HfNi2CdSb2 | ML-estimated rigidity modulus | 46.9 GPa
As2Si2Dy | ML-estimated rigidity modulus | 49.0 GPa